Machine-learning estimates, not calculations

Calculations on the orthorhombic Pd2B(110)/orthorhombic Ta3S2(010) interface with ML-predicted r²SCAN+rVV10 yield a work of separation of 0.9 J/m².
With ML-predicted r²SCAN+rVV10, we obtain for the face-centered cubic Ni(110)/monoclinic Y2GeO5(110) interface (remark: this method failed a lab check: work of separation) a work of separation of 1.9 J/m².
With ML-predicted r²SCAN+rVV10, we obtain for the B2 NdZn(100)/cubic CsF(100) interface (remark: this method failed a lab check: work of separation) a work of separation of 0.6 J/m².
Calculations on the cubic YZn(110)/stannite-type Cu2CdSnTe4(101) interface with ML-predicted r²SCAN+rVV10 (remark: this method failed a lab check: work of separation) yield a work of separation of 2.1 J/m².